None of the values below was calculated or measured; each is a machine-learned estimate of what the named method would yield. Some random noise has been added.

The surrogate HSE06 functional places the binding energy (drop in energy from two distant neutral defects to one neutral pair) for a defect pair in Hf0.5Zr0.5O2 in hafnia's polar orthorhombic form, with Hf and Zr in alternate (001) planes with Au occupying one Hf site next to a single P atom replacing O at 2.8 eV.
When the nearest-neighbour configuration of C occupying one Si site and a single N atom replacing O in ZrSiO4 (I41/amd) is treated with surrogate HSE06, the binding energy (separated minus paired, all defects neutral) is 0.5 eV.
At the surrogate HSE06 level, the binding energy (energy released when two neutral defects form a neutral pair) for the nearest-neighbour configuration of Co at a site normally held by Si and P substituting for Si in 4H-SiC is 2.8 eV.
Property: neutral-pair binding energy; system: substitutional Si on the Ga site and the Sc_i defect side by side in wurtzite GaN; surrogate HSE06 value: 0.4 eV.
For a system consisting of the Be_Ga substitutional defect directly beside a single Ga vacancy in GaSb, the surrogate HSE06 pair binding strength (energy by which the neutral pair lies below its separate neutral constituents) is about 0.0 eV.
Note that the surrogate HSE06 neutral-pair binding energy (positive when the pair is more stable than its separate neutral parts) for a defect pair in Cu2O with an extra Ru atom between lattice sites next to one Al atom in an interstitial position is 2.60 eV.
For the pair stabilization energy (energy saved by combining two neutral defects into a neutral complex) for the first-neighbour pair formed by Zr at a site normally held by La and Sb substituting for O in La2O3 (P-3m1), the surrogate HSE06 value is 3.8 eV.
In the case of an extra Mn atom between lattice sites and the Co interstitial side by side in Ga2O3 (C2/m), the pair binding strength (energy by which the neutral pair lies below its separate neutral constituents) from surrogate HSE06 is 1.1 eV.
The surrogate HSE06 value of the binding energy for InP (F-43m) containing Ta on the In sublattice and a single Pt atom replacing In as nearest neighbours (remark: all defects neutral) is about 0.66 eV.
As for the first-neighbour pair formed by one As atom in place of a host O atom and Al at an interstitial site in rutile SnO2 (remark: all defects neutral), the pairwise binding energy with surrogate HSE06 comes out at 1.4 eV.
